Estimates, from a fitted model

ML-estimated hardness [gigapascals]:
C₀.₉₈P₀.₀₂ is 75
Sc2Rh6B is 6.5
cubic Pt₀.₇Rh₀.₃ (#225) is 0.81
SnZn5 is 2.09
Ti₀.₁₁Mo₀.₈₉C is 24.0
PbBi₁.₈Sb₀.₂Te₄ is 0.67
PtNiGa₄ is 4.28
SnCs₂O₃ is 2.58
Cu1.05Al0.05Pt0.83Hg0.14Sb0.97S2.96 is 2.04
LuZn3H9 is 2.74
HgLiGaS3 is 1.99
Ba2ErBr7 is 0.61
Rb3Ta2AsSe11 is 1.19
Pr6MnTe2 is 2.41
monoclinic LaTl₂As₂S₇ (#12) is 0.93
ZrVTbNbHf is 2.81
cubic WTaVMoSe (#229) is 6.4
tetragonal NiFeY₂Sb₂ (#122) is 5.2
Gd₅Co₄Ge₁₄ is 3.86
DyAlCu is 5.1
Ti₄Cu₃BaO₁₂ is 9.4
WTiHfC₃ is 26.4
MnCrCoPt is 2.96
CuInSrS₃ is 2.32
ZnBiNi is 3.04
Ti2BS is 10.6
cubic WTiZr (#229) is 4.28
Mo3N4 is 17.9
ordered Ba₀.₅Sr₂.₅ZnSn₂ is 2.16
Cu₂In₂Tl₂La₂Se₉ is 1.76
cubic ScBr₃ (#221) is 0.88
CoY2 is 2.57